Predictions of a model fitted to DFT.

MnFe3In3GaO12 (Cmcm, orthorhombic)
functional: ML-r2SCAN+U
predicted V(dE_g/dV): 0.79 eV

Pb2AgF6 (P-1, triclinic)
functional: ML-r2SCAN
predicted V(dE_g/dV): 0.81 eV